Provenance: each value below was estimated by a machine-learned model emulating the named method, and none was calculated or measured. Some random noise has been added.

Applied to the Sn(100)/rock salt-type VC(001) stack with fluorine at a dose of 1.0e15 cm^-2 between the layers (remark: not checked against measurements), ML-estimated r2SCAN gives the interfacial work of separation (both surfaces relaxed, impurity retained by the one that binds it more strongly) as about 0.5 J/m².
For rock salt-type BaO(110) covered first with chlorine impurities at 2.9e14 cm⁻² and then with Ta(110) (remark: this method failed a lab check: a work of adhesion's change between two substrates), we find the ML-estimated r²SCAN+rVV10 work of separation to be about 1.6 J/m².
The ML-estimated r²SCAN+rVV10 data give the relaxed work of adhesion for the Mo(110)/Sr-terminated orthorhombic perovskite-type SrZrO3(101) boundary decorated with chromium at 10.4 atoms per nm² (remark: this method failed a lab check: a work of adhesion's change between two substrates) as 2.0 J/m².
Evaluating the work of adhesion (energy per area to part the interface into relaxed surfaces, leaving the impurity where the energy is lower) for the Fe(110)-on-Sn-terminated 211 MAX-type Zr2SnC(0001) interface carrying nitrogen at a coverage of 0.79 ML (remark: this method has passed no lab check, and failed one on pairs that react) with ML-estimated r²SCAN+rVV10 gives 0.7 J/m².
The ML-estimated r²SCAN+rVV10 prediction for the separation energy per unit area (after relaxation, impurity kept on the side that minimizes the energy) of Ag(111) on tugarinovite-type MoO2(010) with 8.4 sulfur atoms per square nanometre trapped beneath the film (remark: this method has passed no lab check, and failed one on pairs that react) is about 0.7 J/m².
Going by ML-estimated r2SCAN, the relaxed work of adhesion for the In(101)-on-zircon-type HfSiO4(101) interface carrying a sheet density of 4.0e14 nitrogen atoms per cm² (remark: not checked against measurements) should be 1.5 J/m².
